PtNiCd2SeO7 in P21/m, #11 was studied in ML-DFT-r2SCAN, where its electron effective mass equals 0.76 m_e.
GdCr3(BO3)4 in R32 was studied in ML-r2SCAN+U, where its electron effective mass equals 4.9 m_e.
Within ML-r2SCAN+rVV10, ordered K0.5Na0.5AlBr4 in R-3, #148 is found to have an electron effective mass of 0.38 m_e.
AgYBaSe2S in Cmcm, #63 was studied in ML-DFT-r2SCAN, where its electron effective mass equals 0.65 m_e.
Rh4SI9Br in I-4, #82 was studied in ML-r2SCAN+rVV10, where its electron effective mass equals 1.18 m_e.
K2LiAsO4 in C2/m was studied in ML-DFT-r2SCAN, where its electron effective mass equals 0.52 m_e.
Within ML-r2SCAN+U, Ga2CuO4 in P21/m, #11 is found to have an electron effective mass of 5.2 m_e.
Within ML-r2SCAN+U, Na2MgW2O8 in Cmc21 is found to have an electron effective mass of 3.6 m_e.
AlKS3 in Cc, #9 was studied in ML-r2SCAN+rVV10, where its electron effective mass equals 2.18 m_e.
TeV2O10P2 in P21/c, #14 was studied in ML-r2SCAN+U, where its electron effective mass equals 8.8 m_e.
Within ML-DFT-r2SCAN, Cr2Ba3Se6 in R-3c, #167 is found to have an electron effective mass of 2.8 m_e.
CoLaBaO4 in Pbam, #55 was studied in ML-r2SCAN+U, where its electron effective mass equals 1.78 m_e.
Ca2MgWO6 in P21/c was studied in ML-DFT-r2SCAN, where its electron effective mass equals 1.93 m_e.
Within ML-r2SCAN+rVV10, AuLaS2 in Pc, #7 is found to have an electron effective mass of 0.59 m_e.
AuGd3O6 in P2221, #17 was studied in ML-DFT-r2SCAN, where its electron effective mass equals 2.12 m_e.
Within ML-r2SCAN+U+rVV10, Sr2PbMnBr8 in P2/m is found to have an electron effective mass of 1.48 m_e.